Surrogate-model predictions

Compound & Method & Remark & Interfacial work of separation [J/m²] \\
\hline
HfSiO4(101) (I41/amd)/ZnS(110) (F-43m) interface & surrogate r²SCAN+rVV10 & - & 0.9 \\
Ta(100) (Im-3m)/Ho(10-11) (P63/mmc) interface & surrogate r²SCAN+rVV10 & - & 3.3 \\
Imm2 Cu2SnTe3(010) on Fm-3m Au(111) & surrogate r²SCAN+rVV10 & - & 1 \\
AlAs(110) (F-43m)/Sr2TiO4(110) (I4/mmm) interface & surrogate r²SCAN+rVV10 & - & 1.2 \\
Ti3AlC2(0001) (P63/mmc)/TiAl3(001) (I4/mmm) interface & surrogate r²SCAN+rVV10 & - & 4.4 \\
Cr3Si(100) (Pm-3n)/Bi2Ir2O7(100) (Fd-3m) interface & surrogate r²SCAN+rVV10 & - & 3.5 \\
Ti(0001) bonded to corundum-type Ga2O3(11−20) & surrogate r²SCAN+rVV10 & this method failed a lab check: a work of adhesion's change between two substrates & 4.8 \\
Lu2O3(110) (Ia-3)/In2O3(110) (Ia-3) interface & surrogate r²SCAN+rVV10 & - & 2.8 \\
Tl(0001) bonded to B-ended MgB2(10−14) & surrogate r²SCAN+rVV10 & this method has passed no lab check, and failed one on pairs that react & 1.1 \\
Pd3Sn(100) (Pm-3m)/Mo(100) (Im-3m) interface & surrogate r²SCAN+rVV10 & - & 4.4 \\
Nb5Te4(100) (I4/m)/Pt(111) (Fm-3m) interface & surrogate r²SCAN+rVV10 & - & 2.2 \\
TiAl3(001) (I4/mmm)/TiNb3O6(10-11) (R-3) interface & surrogate r²SCAN+rVV10 & this method failed a lab check: work of separation & 1.9 \\